Estimates, from a fitted model

# ML-estimated dielectric constant; ML-estimated bulk modulus [GPa]
Sr2MnHf2O7: 20, 147
Eu2SiB2S8: 10, 51
Li3.12Sb0.5P0.5O4: 9, 79
Al2ZnSi2O8: 5.7, 110
Sr3Ta2CuO9: 27, 147
ZnAgSbO4: 10, 123
LaTaIrO6: 23, 145
Cu2MgSi2O7: 6.9, 111
Sr3La2Nb3AlO15: 35, 123
C0.2N0.8: 3.8, 10.7
BaGe2B2O8: 7.8, 78
Sr2SmNbO6: 30, 135
CuRuF6: 6.3, 25.0
Ca2Au0.95Nd0.05NbCe0.018O6.036: 23, 137
AlGeSe2: 11, 33.5
Ca4ErFe3O10: 20, 141